| Formula | Space group | System | Method | Remark | Result |
|---|---|---|---|---|---|
| In2Fe2Pt2S5O5 | R3m | - | ML-r2SCAN+U | - | hole mass 2.0 m₀ |
| Th3PaC4 | Cm | - | ML-r2SCAN | - | Drude plasma frequency 3.0 eV |
| Hf₃Fe₉Mo₁₂W₄ | #166 | - | ML-r2SCAN | - | compression modulus 219 GPa |
| monoclinic AgSCN | - | - | ML-HSE06 | - | estimated energy band gap 3.6 eV |
| Nd₃Pt₇Sb₄ | #12 | - | ML-r2SCAN | - | ΔEf -1.0 eV/atom |
| Ge/ZnS0.1875Se0.8125 on Si0.75Ge0.25(001) | - | - | ML-HSE06 + SOC | this method failed a lab check | valence band offset of Ge with respect to ZnS₀.₁₈₇₅Se₀.₈₁₂₅ 1.6 eV |
| CaPd₂Ag | #123 | - | ML-r2SCAN | - | compression modulus 94 GPa |
| Sr₃Mo/a-ZrO₂ interface | - | - | ML-r2SCAN | a learned potential made the glass | rigid work of separation 3.1 J m⁻² |
| Ge2CoMn3 | R-3m | (11-23) surface | ML-r2SCAN | - | work function Φ 4.3 eV |
| Mg4Si3GeAs2Se6 | P-1 | (-111) surface | ML-r2SCAN+rVV10 | - | E_surf 0.6 J m⁻² |
| SrS(100) [Fm3̄m] deposited on B(101̄1) [R3̄m] | - | - | ML-r2SCAN+rVV10 | this method failed a lab check | ideal work of separation 1.3 J m⁻² |
| BaZnP₁₄ | #62 | (112) face | ML-r2SCAN | - | DFT-r2SCAN OH adsorption energy -0.3 eV |
| TiS₃ monolayer in contact with ZrC(100) | - | - | ML-r2SCAN+rVV10 with HSE06 band edges | this method failed a lab check | Schottky barrier Φn 0.2 eV |
| Y₆MgZn₂ | #71 | - | ML-r2SCAN | - | rigidity modulus 26 GPa |
| Au₃SnP₇ | #11 | (102̄) face | ML-r2SCAN | - | ionisation energy 4.9 eV |
| Pm-3m LaPb3(110) on Fm-3m Cu(100) | - | - | ML-r2SCAN+rVV10 | this method failed a lab check | ideal work of separation 2.0 J m⁻² |
| CaF₂ | #225 | Li-on-Ca substitution | ML-HSE06 | further charges may be stable | transition level ε(0/1-) measured from the VBM 1.2 eV |
| SrTi₀.₅Zr₀.₅O₃/Na₀.₅K₀.₅SbO₃ heterojunction, (001) orientation, at the in-plane lattice constant of Ba₀.₅Ca₀.₅HfO₃ | - | - | an ML model of a dielectric-dependent hybrid + SOC | this method failed a lab check | valence band offset of SrZr₀.₅Ti₀.₅O₃ with respect to K₀.₅Na₀.₅SbO₃ 0.2 eV |
| RbGdSe₂S₂ | #87 | - | ML-PBEsol | - | estimated energy band gap 0.7 eV |
| amorphous Si₀.₆₃La₀.₃₇O₁.₈₁₅ | - | - | an ML model of a learned potential | - | density (d) 3.9 g/cm³ |
| ScSiGe | #109 | - | ML-r2SCAN | - | rigidity modulus 32 GPa |
| LiHgVO₄ | #63 | - | ML-r2SCAN+U | - | hole mass 1.8 m₀ |
| ordered Hf₀.₇₅Ti₀.₂₅C | #221 | - | an ML model of the bands' velocities (r2SCAN, with PBEsol's spin-orbit correction) | - | r2SCAN plasma frequency 3.2 eV |
| ErFe₂Si₂ | #139 | neutral vacancy on the Si sublattice, μ_Si at the Si-rich limit | ML-r2SCAN | - | ΔEf 3.2 eV |
| Ta₂Nb₆C₇N | #164 | - | ML-r2SCAN | - | room-temperature resistivity 48 micro-ohm cm |
| KSi₂P₃ | #15 | Sb-on-Si substitution | an ML model of the study of a defect (r2SCAN, against HSE06's band edges) | further charges may be stable | defect formation energy (DFE) with EF at the center of the band gap, under defect-favoring growth conditions 1.2 eV |
| amorphous Nb94Al6 oxide | - | - | ML-r2SCAN | a learned potential made the glass | static dielectric constant ε0 22 |
| SiO₂/HfO₂ (amorphous, oxide dipole layer with Cs/Lu = 75/25) | - | - | ML-r2SCAN | a learned potential made the glass; this method failed a lab check; the HfO2 is largely crystalline | Vt shift -1.74 V |
| ZnTe/Zn0.6875Cd0.3125S0.375Te0.625 on ZnTe(001) | - | - | ML-HSE06 + SOC | this method failed a lab check | valence band offset of ZnTe with respect to Zn₀.₆₈₇₅Cd₀.₃₁₂₅S₀.₃₇₅Te₀.₆₂₅ 0.2 eV |
| Tc₄CN | #187 | neutral vacancy on the C sublattice, μ_C at the C-rich limit | ML-r2SCAN | - | ΔEf 1.4 eV |
| amorphous Al₀.₅₄Ta₀.₂₄Si₀.₂₂O₁.₈₅ | - | - | ML-HSE06 | a learned potential made the glass | estimated Eg (with band tails) 5.0 eV |
| Sr4Ca3Zn2 | C2/m | - | ML-r2SCAN | - | room-temperature resistivity 48 micro-ohm cm |